| Compound | Method | Remark | Static dielectric constant ε0 |
|---|---|---|---|
| a-Ge42S48Te10 | ML-r2SCAN meta-GGA | a learned potential made the glass | 13.5 |